Surrogate-model predictions

crystal & symmetry & case & method & remark & result \\
\hline
wurtzite AlN & P63mc & C on N's site next to La on Al's site & surrogate HSE & shallow levels aren't counted & transition level ε(+1/0) measured from the VBM 0.96 eV \\
hexagonal boron nitride & - & carbon–arsenic defect pair (C_N–As_B) & ML-HSE & shallow levels aren't counted & transition level ε(0/−1) measured from the VBM 4.14 eV \\
monoclinic ordered Hf₀.₅Zr₀.₅O₂ & Pc & vacancy–cadmium defect pair (V_O–Cd_Hf), compositionally ordered alloy & ML-estimated HSE & shallow levels aren't counted & transition level ε(0/−2) measured from the VBM 4.08 eV \\
ZnO (zinc oxide) & - & manganese–arsenic defect pair (Mn_Zn–As_O) & ML-predicted HSE & shallow levels aren't counted & transition level ε(+1/0) measured from the VBM 1.09 eV \\
ZnSe (zinc selenide) & - & tellurium–lithium defect pair (Te_Se–Li_Zn) & ML-HSE & shallow levels aren't counted & transition level ε(+1/−1) measured from the VBM 0.54 eV \\
monoclinic ZrO2 & P21/c & Na on Zr's site next to W on Zr's site & ML-HSE & shallow levels aren't counted & transition level ε(+2/+1) measured from the VBM 0.2 eV \\
InP (indium phosphide) & - & interstitial vanadium neighboring a cadmium dopant on an indium site & ML-estimated HSE & shallow levels aren't counted & transition level ε(+2/+1) measured from the VBM 0.7 eV \\
hexagonal La2O3 & P-3m1 & Al on La's site next to Mg on La's site & ML-HSE & shallow levels aren't counted & transition level ε(+1/−1) measured from the VBM 0.89 eV \\
β-gallium oxide & - & manganese–titanium defect pair (Mnᵢ–Ti_Ga) & ML-HSE & shallow levels aren't counted & transition level ε(+4/+3) measured from the VBM 1.09 eV \\
CuAu-I ordered In₀.₅Ga₀.₅As & P4̄m2 & tungsten–niobium defect pair (W_In–Nb_In), compositionally ordered alloy & ML-predicted HSE & shallow levels aren't counted & transition level ε(+2/+1) measured from the VBM 0.23 eV \\
alpha-Al2O3 & R-3c & B on Al's site next to In on Al's site & surrogate HSE & shallow levels aren't counted & transition level ε(+1/0) measured from the VBM 0.9 eV \\
Si (silicon) & - & sodium–bismuth defect pair (Naᵢ–Bi_Si) & ML-predicted HSE & shallow levels aren't counted & transition level ε(+1/0) measured from the VBM 0.95 eV \\
monoclinic InGaZnO₄ (IGZO) & P2/m & manganese–vacancy defect pair (Mnᵢ–V_In), compositionally ordered alloy & surrogate HSE & shallow levels aren't counted & transition level ε(+3/+2) measured from the VBM 0.27 eV \\
quartz (silica) & P3₂21 & niobium–arsenic defect pair (Nb_Si–As_Si) & ML-HSE & shallow levels aren't counted & transition level ε(−1/−2) measured from the VBM 6.94 eV \\
wurtzite GaN & P63mc & Mn on Ga's site next to P on N's site & ML-predicted HSE & shallow levels aren't counted & transition level ε(+1/0) measured from the VBM 1.03 eV \\
monoclinic hafnium oxide & P2₁/c & oxygen–yttrium defect pair (Oᵢ–Y_Hf) & surrogate HSE & shallow levels aren't counted & transition level ε(+1/0) measured from the VBM 1.2 eV \\